Values estimated by a neural network for real and hypothetical materials (not calculations).

RhY4Se3 (I-43m) by ML-DFT (r2SCAN) → shear modulus G 36.9 GPa